ML-r2SCAN+U gives NaAl$_{5}$O$_{8}$ (space group No. 83) an incompressibility of 175 GPa.
ML-r2SCAN+rVV10 predicts that the PtAs$_{2}$(110) (Pa$\bar{3}$)/MoO$_{3}$(100) (Pnma) interface (remark: this method failed a lab check) has a work of separation of 0.49 J/m2.